formula & symmetry & case & theory & result \\
\hline
K3Co2Br8 & R-3m & - & ML-HSE & estimated band-gap energy 0.00 eV \\
C$_{18}$H$_{10}$Ba$_{2}$N$_{4}$O$_{12}$ & C2/m, No. 12 & - & ML-r2SCAN+rVV10 & formation energy per atom -0.73 eV per atom \\
V$_{6}$NiAs & Pm$\bar{3}$, No. 200 & - & ML-r²SCAN & estimated band-gap energy 0.00 eV \\
Ge8S3OF16 & P1 & (110) surface, from the bulk band edges & ML-HSE & E$_{vac}$ − E$_{VBM}$ 7.49 eV \\